## Ag$_2$PO$_3$F (space group C2/c), (0 0 1) surface, from the bulk band edges
ML-DFT-r2SCAN results
valence band maximum below the vacuum level: 6.4 eV

## VCuO$_4$ (space group Pbcn), (1 1 1) surface, from the bulk band edges
ML-r2SCAN+U results
valence band maximum below the vacuum level: 7.8 eV

## In$_3$Li$_2$Si$_2$Sb (space group Imm2), (1 0 1) surface, from the bulk band edges
ML-DFT-HSE06 results
valence band maximum below the vacuum level: 4.1 eV

## Be4Se3O (space group P-1), (001) surface, from the bulk band edges
ML-DFT-HSE06 results
valence band maximum below the vacuum level: 6.4 eV

## MoLa$_2$O$_6$ (space group R-3), (0001) surface, from the bulk band edges
ML-DFT-r2SCAN results
valence band maximum below the vacuum level: 6.5 eV

## CsFe2Se3 (space group Cmcm), (010) surface, from the bulk band edges
ML-DFT-HSE06 results
valence band maximum below the vacuum level: 5.2 eV

## NaAlS$_2$O$_8$ (space group C2/m), (0 1 0) surface, from the bulk band edges
ML-DFT-HSE06 results
valence band maximum below the vacuum level: 9.6 eV

## YSe$_2$ (space group Immm), (1 1 2) surface, from the bulk band edges
ML-DFT-HSE06 results
valence band maximum below the vacuum level: 5.5 eV

## TcLiO$_4$ (space group Cmcm), (1 3 1) surface, from the bulk band edges
ML-DFT-r2SCAN results
valence band maximum below the vacuum level: 8.6 eV

## Cd3(AcO3)2 (space group Pnnm), (001) surface, from the bulk band edges
ML-DFT-HSE06 results
valence band maximum below the vacuum level: 5.2 eV

## MgHg2S3 (space group Imm2), (010) surface, from the bulk band edges
ML-DFT-HSE06 results
valence band maximum below the vacuum level: 6.7 eV

## VZnO$_3$F (space group P2$_1$/m), (1 0 -1) surface, from the bulk band edges
ML-DFT-r2SCAN results
valence band maximum below the vacuum level: 7.9 eV

## HfBeN$_2$ (space group P3m1), (10-10) surface, from the bulk band edges
ML-DFT-r2SCAN results
valence band maximum below the vacuum level: 4.7 eV

## Cu3ZrO5 (space group P2/c), (10-1) surface, from the bulk band edges
ML-DFT-r2SCAN results
valence band maximum below the vacuum level: 5.4 eV

## C$_6$H$_{12}$N$_2$O$_8$S$_2$ (space group P-1), (-1 1 4) surface, from the bulk band edges
ML-DFT-HSE06 results
valence band maximum below the vacuum level: 7.6 eV

## HgBaNaSb (space group P4/nmm), (1 1 0) surface, from the bulk band edges
ML-DFT-HSE06 results
valence band maximum below the vacuum level: 3.5 eV

## Ni$_2$O$_7$S (space group Pmn2$_1$), (1 1 0) surface, from the bulk band edges
ML-DFT-HSE06 results
valence band maximum below the vacuum level: 9.3 eV

## InCo$_2$Ta$_2$Sb (space group I-42d), (1 1 0) surface, from the bulk band edges
ML-r2SCAN+rVV10 results
valence band maximum below the vacuum level: 4.8 eV

## Ba2CdS3 (space group Pnma), (010) surface, from the bulk band edges
ML-DFT-r2SCAN results
valence band maximum below the vacuum level: 4.1 eV

## Sr$_9$Ba$_6$As$_4$P$_6$ (space group Cm), (1 1 -1) surface, from the bulk band edges
ML-DFT-r2SCAN results
valence band maximum below the vacuum level: 2.9 eV

## SrFe$_2$As$_2$O$_{10}$H$_2$ (space group C2/m), (0 0 1) surface, from the bulk band edges
ML-r2SCAN+U results
valence band maximum below the vacuum level: 6.6 eV

## Ba$_2$Ge$_3$O$_8$ (space group C2/m), (3 1 -1) surface, from the bulk band edges
ML-DFT-HSE06 results
valence band maximum below the vacuum level: 6.8 eV

## Sc$_7$P$_7$O$_{30}$ (space group R-3), (01-12) surface, from the bulk band edges
ML-r2SCAN+U results
valence band maximum below the vacuum level: 7.9 eV

## NbYBaO$_5$ (space group C2/c), (1 0 0) surface, from the bulk band edges
ML-DFT-HSE06 results
valence band maximum below the vacuum level: 6.3 eV

## Bi$_2$CsCl$_7$ (space group P-1), (0 1 1) surface, from the bulk band edges
ML-r2SCAN+rVV10 results
valence band maximum below the vacuum level: 7.4 eV

## Be4MgS5 (space group R3m), (11-20) surface, from the bulk band edges
ML-DFT-HSE06 results
valence band maximum below the vacuum level: 6.4 eV

## Ga2Sn2SbAs3 (space group C2), (100) surface, from the bulk band edges
ML-DFT-HSE06 results
valence band maximum below the vacuum level: 4.9 eV

## La$_2$Cs$_3$Br$_9$ (space group R-3c), (01-12) surface, from the bulk band edges
ML-DFT-HSE06 results
valence band maximum below the vacuum level: 7.4 eV

## Gd(SeO3)N (space group Pnma), (100) surface, from the bulk band edges
ML-DFT-r2SCAN results
valence band maximum below the vacuum level: 7.2 eV

## Zn$_2$GeO$_4$ (space group Fddd), (0 1 0) surface, from the bulk band edges
ML-DFT-HSE06 results
valence band maximum below the vacuum level: 8.8 eV

## AlSrON (space group P2$_1$), (1 0 -1) surface, from the bulk band edges
ML-DFT-r2SCAN results
valence band maximum below the vacuum level: 3.4 eV

## Ge$_2$SiS$_6$ (space group Ibam), (0 1 0) surface, from the bulk band edges
ML-DFT-HSE06 results
valence band maximum below the vacuum level: 6.9 eV